Surrogate-model predictions

1. sapphire (Al2O3), Na–Ti defect pair (Na_i–Ti_Al): ML-estimated HSE06 binding energy (positive if they attract) (between neutral defects) 2.69 eV
2. rutile TiO2, vacancy–C defect pair (V_Ti–C_O): ML-predicted HSE06 binding energy (positive if they attract) (between neutral defects) 8.74 eV
3. c-In2O3, Re–Be defect pair (Re_In–Be_In): ML-estimated HSE06 binding energy (positive if they attract) (Fermi level at the conduction band's bottom) 0.75 eV
4. C [Fd-3m], In on C's site next to S on C's site: ML-predicted HSE06 binding energy (positive if they attract) (between neutral defects) 3.8 eV
5. diamond cubic Si [Fd-3m], interstitial Mn next to interstitial vanadium (V, which isn't a vacancy): ML-predicted HSE06 binding energy (positive if they attract) (Mn_i(+1) + vanadium_i(+1) → Mn_i–vanadium_i(+2)) 0.64 eV
6. low quartz (SiO2), vacancy–B defect pair (V_Si–B_Si): ML-estimated HSE06 binding energy (positive if they attract) (B_Si(+1) + v_Si(0) → B_Si–v_Si(+1)) 2.02 eV
7. C-type Sc2O3, N–Ca defect pair (N_i–Ca_Sc): surrogate HSE06 binding energy (positive if they attract) (Ca_Sc(0) + N_i(+3) → Ca_Sc–N_i(+3)) 0.84 eV
8. β-Ga2O3 [C2/m], Mn–Se defect pair (Mn_i–Se_O): ML-estimated HSE06 binding energy (positive if they attract) (Se_O(+2) + Mn_i(+3) → Se_O–Mn_i(+5)) -1.21 eV
9. ferroelectric orthorhombic HfO2, Fe–Y defect pair (Fe_i–Y_Hf): surrogate HSE06 binding energy (positive if they attract) (Y_Hf(-1) + Fe_i(+2) → Y_Hf–Fe_i(+1)) 0.54 eV
10. wurtzite ZnO [P63mc], N on O's site next to interstitial N: ML-estimated HSE06 binding energy (positive if they attract) (N_O(-1) + N_i(0) → N_O–N_i(-1)) 0.39 eV
11. zinc-blende GaAs [F-43m], Sc on Ga's site next to interstitial Li: ML-estimated HSE06 binding energy (positive if they attract) (between neutral defects) 0.07 eV
12. Ge, Cl–Ga defect pair (Cl_i–Ga_Ge): estimated HSE06 binding energy (positive if they attract) (between neutral defects) 1.32 eV
13. molybdenite (MoS2) [P6_3/mmc], Zn–C defect pair (Zn_Mo–C_Mo): ML-HSE06 binding energy (positive if they attract) (C_Mo(0) + Zn_Mo(0) → C_Mo–Zn_Mo(0)) 0.9 eV
14. MgO, Zr–Te defect pair (Zr_Mg–Te_O): ML-estimated HSE06 binding energy (positive if they attract) (Te_O(0) + Zr_Mg(+2) → Te_O–Zr_Mg(+2)) 0.35 eV
15. rhombohedral LaAlO3 [R-3c], Cu–B defect pair (Cu_Al–B_Al): ML-predicted HSE06 binding energy (positive if they attract) (Fermi level at mid-gap) 0.32 eV
16. GaN, Y–Y defect pair (Y_Ga–Y_Ga): ML-HSE06 binding energy (positive if they attract) (between neutral defects) -0.11 eV
17. InP, P–Fe defect pair (P_In–Fe_In): ML-estimated HSE06 binding energy (positive if they attract) (Fe_In(-1) + P_In(+1) → Fe_In–P_In(0)) 0.42 eV
18. β-Si3N4 [P63/m], vacancy of Si next to interstitial vanadium (V, which isn't a vacancy): ML-HSE06 binding energy (positive if they attract) (v_Si(-2) + vanadium_i(+1) → v_Si–vanadium_i(-1)) 5.4 eV
19. AlN, Co–Zr defect pair (Co_i–Zr_Al): ML-estimated HSE06 binding energy (positive if they attract) (between neutral defects) 1.15 eV
20. sphalerite (ZnS), Y–Hf defect pair (Y_Zn–Hf_Zn): estimated HSE06 binding energy (positive if they attract) (between neutral defects) 0.53 eV
21. HfZrO4 [Pc], Co–vacancy defect pair (Co_i–V_Hf), an ordered alloy: surrogate HSE06 binding energy (positive if they attract) (Fermi level at the host's own trapped hole's level) 2.26 eV
22. hexagonal La2O3 [P-3m1], O–Fe defect pair (O_i–Fe_La): estimated HSE06 binding energy (positive if they attract) (Fe_La(0) + O_i(-2) → Fe_La–O_i(-2)) 0.66 eV
23. BN [F-43m], interstitial Co next to interstitial H: surrogate HSE06 binding energy (positive if they attract) (Co_i(+1) + H_i(-1) → Co_i–H_i(0)) 2.06 eV
24. α-SnO, H–Hf defect pair (H_i–Hf_Sn): estimated HSE06 binding energy (positive if they attract) (Hf_Sn(0) + H_i(+1) → Hf_Sn–H_i(+1)) 0.15 eV